HgCa2SeS2 in Cmc2_1 (at 300 K) was studied in ML-r2SCAN+rVV10, where its CV equals 1.4 MJ/(m³ K).